Surrogate-model predictions

sapphire (Al2O3), complex of substitutional Na on the Al site and the O vacancy at nearest-neighbour separation by ML-estimated HSE06 -> pair binding energy at total charge 0 3.12 eV
tungstenite (WS2) in P63/mmc, B atom occupying a W site next to a S vacancy by ML-HSE06 (remark: shallow levels aren't counted) -> 0/-2 level below the conduction band minimum 0.84 eV
In2O3 in Ia-3, tantalum migration by the interstitial mechanism, bixbyite, charge +1 by estimated r2SCAN -> diffusion barrier 1.79 eV
zinc-blende GaSb in F-43m, Sb substituting for Ga next to a Fe_i interstitial by ML-estimated HSE06 (remark: shallow levels aren't counted) -> ε(+2/+1) − E_V 0.31 eV
monoclinic HfO2, Mo_Hf-K_i complex by ML-predicted HSE06 (remark: shallow levels aren't counted) -> energy of the +2/+1 transition above the valence band top 3.02 eV
GaAs, Si in interstitial configuration, q = +4, zinc-blende by ML-r2SCAN -> migration energy 1.69 eV
diamond (C), N on C's site next to interstitial O by surrogate HSE06 -> binding energy for all-neutral constituents 2.02 eV
wurtzite BeO, Ge_int in charge state +4 by ML-HSE06 -> migration barrier 2.85 eV
wurtzite AlN, one Fe atom in place of a host Al atom adjacent to the Mn_i defect by ML-HSE06 (remark: shallow levels aren't counted) -> transition level for +2/+1 relative to the VBM 1.67 eV
h-BN in P63/mmc, F_N substitutional defect as a nearest neighbour of Ta at a site normally held by B by ML-estimated HSE06 (remark: shallow levels aren't counted) -> thermodynamic charge transition level (0/-1) from the valence band 4.29 eV
wurtzite GaN, nearest-neighbour pair of the Hf_Ga substitutional defect and a single Li atom replacing Ga by ML-HSE06 -> fixed-charge binding energy for Hf_Ga(+1) + Li_Ga(-1) → Hf_Ga–Li_Ga(0) 0.75 eV
zinc-blende InP, extra, interstitial In atom beside substitutional Ga on the In sublattice by ML-estimated HSE06 -> binding energy (positive if they attract) (between neutral defects) 0.38 eV
4H-SiC in P63mc, substitutional beryllium on the silicon sublattice paired with zinc on the carbon site by estimated HSE06 -> binding energy of the neutral pair 3.21 eV
2H-MoS2 in P63/mmc, O on the S site paired with a Be atom at an interstitial site by estimated HSE06 -> binding energy of the +1 complex 0.43 eV
orthorhombic Si2N2O, V_N vacancy paired with interstitial H by ML-predicted HSE06 (remark: shallow levels aren't counted) -> 0/-2 level relative to the VBM 5.37 eV
β-Ga2O3, P_O-K_i pair by surrogate HSE06 -> fixed-charge binding energy (q = +4) -0.82 eV